Ag$_4$YZr$_3$ in #123 by ML-DFT (r2SCAN) → formation energy -0.09 eV/atom
Ce(001) on HfC(110) (rock salt structure) by ML-r2SCAN+rVV10 (remark: this method failed a lab check) → work of separation 4.18 J/m²
MoGa$_2$TbSe$_6$ in #164 by ML-DFT (r2SCAN) (remark: 4f levels left out) → predicted band gap 0.62 eV
Sn3(BO3)2 in Pnnm by ML-r2SCAN+U → predicted band gap 2.38 eV
GaSe in P-6m2, As on Se's site, in the growth that favours it most by ML-r2SCAN+rVV10 with HSE06 band edges (remark: further charges may be stable) → formation energy with Fermi level in mid gap 0.43 eV
a-SiLaZrON (19.9 at.% Si, 12.4 at.% La, 5.2 at.% Zr, 50 at.% O and 12.5 at.% N) by ML-r2SCAN with HSE06's shift (remark: a learned potential made the glass; this method failed a lab check) → predicted Tauc gap 4.42 eV
Y$_3$C$_2$SeN$_6$F$_3$ in #11 by ML-hybrid DFT (HSE06) → electronic permittivity 3.90
CdRb$_2$GeTe$_4$ in #5 by ML-r2SCAN+rVV10 → predicted band gap 1.16 eV